Neural-network predictions for materials that may not exist.

- orthorhombic antiperovskite Sr3SiO, oxygen monovacancy: ML-DD-RSH-CAM (remark: further charges may be stable) transition level above valence band (+1/0) 0.37 eV
- CaS [Fm-3m], F on S's site: ML-HSE06 (remark: further charges may be stable) transition level above valence band (+1/0) 3.40 eV
- MgZnO2 [Pmc21], Pu on Zn's site: ML-DD-RSH-CAM (remark: further charges may be stable) transition level above valence band (+1/0) 4.93 eV
- InAgP2Se6 [P-31c], chlorine incorporated on the selenium sublattice: ML-HSE06 (remark: further charges may be stable) transition level above valence band (+1/0) 0.89 eV
- BaZrS3 (barium zirconium sulfide) [Pnma], lanthanum incorporated on the barium sublattice: ML-r2SCAN+rVV10 with HSE06 band edges (remark: further charges may be stable) transition level above valence band (+1/0) 1.84 eV
- BaSc2Te4 (barium scandium telluride) [Pnma], zinc incorporated on the tellurium sublattice: ML-HSE06 (remark: further charges may be stable) transition level above valence band (+1/0) 0.83 eV
- V2O5 (vanadium oxide) [Cmcm], hydrogen interstitial: ML-HSE06 (remark: further charges may be stable) transition level above valence band (+1/0) 2.64 eV
- CdZn4Te4Se [Imm2], V on Zn's site: ML-HSE06 (remark: further charges may be stable) transition level above valence band (+1/0) 0.69 eV
- BaYCuTe3 (barium yttrium copper telluride) [Cmcm], palladium incorporated on the copper sublattice: ML-HSE06 (remark: further charges may be stable) transition level above valence band (+1/0) 0.19 eV
- Sr6SeS5 [C2/m], lanthanum incorporated on the strontium sublattice: ML-HSE06 (remark: further charges may be stable) transition level above valence band (+1/0) 3.33 eV
- Sr2ZnPdO5 (strontium zinc palladium oxide) [Cmc2_1], nickel incorporated on the zinc sublattice: ML-HSE06 (remark: further charges may be stable) transition level above valence band (+1/0) 0.59 eV
- Ge [Fd-3m], As on Ge's site: ML-r2SCAN with HSE06 band edges (remark: further charges may be stable) transition level above valence band (+1/0) 0.87 eV